Machine-learning estimates, not calculations

PdSb₂ (100) (Pa3̄) grown on NbC (100) (Fm3̄m)
functional: ML-r2SCAN+rVV10
interface separation energy: 1.1 J m-2